These calculated values have been blurred a little, so none is exact

approximate r2SCAN gives Li interstitial [+1] in Ge (Fd-3m) (diamond-cubic) a rate-limiting migration barrier (in all three dimensions) of 0.36 eV. approximate HSE06 predicts that a nearest-neighbor pair of a Cu_i interstitial and carbon at an oxygen site in α-quartz SiO2 (P3221) has a defect-pair binding energy for C_O(+1) + Cu_i(+1) → C_O–Cu_i(+2) of 0.03 eV. approximate HSE06 predicts that the +2 state of Pd_int in Ga2O3 (β-phase) has an energy barrier for diffusion (excluding formation) (along [0 1 0]) of 0.98 eV. approximate HSE06 gives an extra H atom between lattice sites with an interstitial H atom as its nearest neighbour in MgO (Fm-3m) a binding energy (positive if they attract) (between neutral defects) of 3.63 eV. approximate HSE06 predicts that Ba on Hf's site in monoclinic HfO2 (remark: the host may rearrange around Ba_Hf(+1); a lower state of Ba_Hf(+1) may be missing; the host may rearrange around Ba_Hf(0)) has a +1/0 ionization level above the VBM of 1.03 eV. approximate HSE06 predicts that cadmium at a gallium site paired with indium in place of one gallium atom in wurtzite GaN has an energy of the +1/0 transition below the conduction band bottom of 3.63 eV. approximate HSE06 gives substitutional vanadium on the Si site complexed with Si on the C site in 4H-silicon carbide a binding energy of the complex for Si<sub>C</sub><sup>×</sup> + vanadium<sub>Si</sub>′ → (Si<sub>C</sub>-vanadium<sub>Si</sub>)′ (positive if bound) of 0.48 eV. approximate HSE06 gives a Si_N substitution paired with Ti substituting for Si in β-Si3N4 a +2/+1 ionization level above the VBM of 1.51 eV. approximate HSE06 gives an extra, interstitial C atom beside a C_i interstitial in C (Fd-3m) a binding energy associated with C_i(0) + C_i(+1) → C_i–C_i(+1) of 6.43 eV. approximate HSE06 predicts that a complex of substitutional As on the Ga sublattice and a Be atom occupying a Ga site in zinc-blende GaAs has a transition level above valence band (+1/0) of 0.87 eV. approximate HSE06 predicts that Ge on Si's site next to Zn on Si's site in diamond cubic Si (Fd-3m) has a location of ε(-1/-2) above the valence band edge of 1 eV. approximate HSE06 predicts that La on Hf's site next to Y on Hf's site in hafnon (HfSiO4) has a binding energy (positive if they attract) (La_Hf(0) + Y_Hf(-1) → La_Hf–Y_Hf(-1)) of 0.12 eV. approximate HSE06 gives the Ga_In-Mo_In pair in bixbyite In2O3 (Ia-3) a +2/+1 level, VBM-referenced of 2.9 eV. approximate r2SCAN gives the Cl_Te-V_Te pair in the +1 charge state in CdTe (F-43m) (zinc-blende) (remark: The lowest form's or the saddle's largest moves, in the smaller cell and then in HSE06, add up to over 0.8 Å, so HSE06's value is less sure) a migration barrier (in all three dimensions) of 1.58 eV. approximate HSE06 predicts that F occupying one O site and the V_Ge defect on neighbouring sites in quartz-type GeO2 (remark: F_O–v_Ge(-3) may not be converged; F_O–v_Ge can rearrange into a lower defect; v_Ge can rearrange into a lower defect) has an energy released by the reaction F_O(-1) + v_Ge(-2) → F_O–v_Ge(-3) of 3.62 eV. approximate HSE06 gives P in place of one In atom beside a P atom occupying an In site in zinc-blende InP an energy gain upon P_In(0) + P_In(0) + 2 e⁻ → P_In–P_In(-2) of 0.84 eV. approximate HSE06 gives carbon on the aluminum site paired with a missing aluminum atom in α-Al2O3 (remark: the host may rearrange around C_Al–v_Al(-7); C_Al–v_Al(-7) may not be converged; the host may rearrange around C_Al(-3); v_Al can rearrange into a lower defect) a binding energy (positive if they attract) (C_Al(-3) + v_Al(-3) + e⁻ → C_Al–v_Al(-7)) of -1.55 eV. approximate HSE06 gives the nearest-neighbour pair of a vacancy on the O sublattice and one Ge atom in place of a host Zr atom in monoclinic ZrO2 a (0/-1) level measured from the valence band maximum of 3.87 eV. approximate HSE06 gives a nearest-neighbor pair of a vacant Zr site and a V_O vacancy in HfZrO4 (Pc) (an ordered alloy) (remark: v_Zr can rearrange into a lower defect) a reaction energy gain for v_O(0) + v_Zr(-4) → v_O–v_Zr(-4) of 0.28 eV. approximate HSE06 gives diffusing B interstitials carrying total charge -1 in ZrSiO4 (zircon-type) a migration barrier (in all three dimensions) of 0.82 eV. approximate HSE06 predicts that the Hf_Al substitutional defect and a vacancy left by a missing O atom on neighbouring sites in rhombohedral LaAlO3 has a ε(0/-1) − E_V of 5.01 eV. approximate HSE06 predicts that a H_i interstitial in rutile TiO2 (remark: sensitive to the host's soft mode) has a thermodynamic charge transition level (+1/0) from the valence band of 3.4 eV. approximate HSE06 gives Ta on Mo's site next to interstitial H in bulk 2H-MoS2 a transition level above valence band (0/-1) of 1.58 eV. approximate HSE06 predicts that the first-neighbour pair formed by Zn substituting for Cu and the Zn_Cu substitutional defect in Cu2O (Pn-3m) has an energy gain upon Zn_Cu(0) + Zn_Cu(0) → Zn_Cu–Zn_Cu(0) of 0.95 eV.